Estimates for ideal, clean interfaces

crystal & theory & remark & work of separation [J/m²] \\
\hline
Zn(0001)/Al-terminated LiAlO$_2$(101) & estimated r2SCAN+rVV10 & this method failed a lab check: a work of adhesion's change between two substrates & 0.79 \\
Pnma MoGe2(100) on I222 Ag2BaSnSe4(010) & estimated r2SCAN+rVV10 & this method failed a lab check: work of separation & 1.36 \\
P63/mmc Co(10-10) on Pnma CsPbBr3(010) & estimated r2SCAN+rVV10 & this method failed a lab check: work of separation & 1.15 \\
rhombohedral Bi$_2$Te$_3$(0001) on top of orthorhombic Ge$_2$ON$_2$(110) & estimated r2SCAN+rVV10 & - & 0.45 \\
fcc Pd(100) on top of tetragonal CuAlS$_2$(110) & estimated r2SCAN+rVV10 & this method failed a lab check: work of separation & 1.82 \\
cubic LuMg(100) on top of tetragonal Hf$_2$Ge(101) & estimated r2SCAN+rVV10 & - & 2.74 \\
P63/mmc Ru(10-11) on I4/mcm Zr2Ni(101) & estimated r2SCAN+rVV10 & - & 5.45 \\
cubic Ca$_3$SnO(100) on top of tetragonal Sr$_4$P$_2$O(001) & estimated r2SCAN+rVV10 & - & 0.83 \\
tetragonal NbAs(001) on top of trigonal SrMg$_2$Sb$_2$(0001) & estimated r2SCAN+rVV10 & this method failed a lab check: work of separation & 2.04 \\
monoclinic Nb$_2$Se(100) on top of tetragonal W$_5$Si$_3$(100) & estimated r2SCAN+rVV10 & - & 2.21 \\
hexagonal MoC(10$\bar{1}$0) on top of rhombohedral RbHoS$_2$(11$\bar{2}$0) & estimated r2SCAN+rVV10 & this method failed a lab check: work of separation & 0.93 \\
monoclinic NbAs$_2$(10$\bar{1}$) on top of orthorhombic HfSi$_2$(021) & estimated r2SCAN+rVV10 & - & 1.62 \\
cubic Ti$_2$C(111) on top of γ′-Cu$_3$Al(100) & estimated r2SCAN+rVV10 & - & 4.15 \\
orthorhombic V$_6$Si$_5$(110) on top of cubic PbTe(100) & estimated r2SCAN+rVV10 & this method failed a lab check: work of separation & 1.35 \\
Ti(0001)/NaTaO$_3$(010) & estimated r2SCAN+rVV10 & this method failed a lab check: a work of adhesion's change between two substrates & 1.43 \\
tetragonal Y$_2$BiO$_2$(101) on top of tetragonal NbAs(001) & estimated r2SCAN+rVV10 & - & 2.18 \\
hexagonal Sc$_5$Si$_3$(10$\bar{1}$0) on top of cubic ScSe(100) & estimated r2SCAN+rVV10 & - & 1.53 \\
L12 CuAu$_3$(111) on top of TiSi$_2$(010) (Fddd) & estimated r2SCAN+rVV10 & - & 2.81 \\
trigonal ZrTe$_2$(0001) on top of hexagonal Ta$_3$AlC$_2$(0001) & estimated r2SCAN+rVV10 & - & 1.48 \\
Im-3m W(100) on R-3m RbLaS2(10-11) & estimated r2SCAN+rVV10 & this method failed a lab check: work of separation & 1.28 \\
CoAl(110)/MoC(10$\bar{1}$1) & estimated r2SCAN+rVV10 & this method has passed no lab check, and failed one on pairs that react & 3.7 \\
Pm-3m PdCu3(110) on Pm-3m YAg(110) & estimated r2SCAN+rVV10 & - & 3.61 \\
TaN(10$\bar{1}$1) (P$\bar{6}$2m) on top of tetragonal ZnGa$_2$S$_4$(100) & estimated r2SCAN+rVV10 & this method failed a lab check: work of separation & 1.61 \\
tetragonal SrHCl(001) on top of orthorhombic SrCaGe(001) & estimated r2SCAN+rVV10 & - & 0.35 \\